Surrogate-model predictions for materials that may not exist (not simulated directly)

When MnCrTi(VO₄)₃ in P1̄ is calculated with ML-r2SCAN+U and HSE06, the electronic permittivity is 4.7.

When CaMgTe₂ (calcium magnesium telluride) in Fd3̄m is calculated with ML-r²SCAN, the electronic permittivity by r2SCAN is 6.6.

We ran ML-HSE06 on Li₃InP₂ (lithium indium phosphide) in I4̄2d and found that its electronic permittivity is 7.6.

When Ba₈Bi₃PSe₂ in P1 is calculated with ML-r²SCAN, the electronic permittivity by r2SCAN is 8.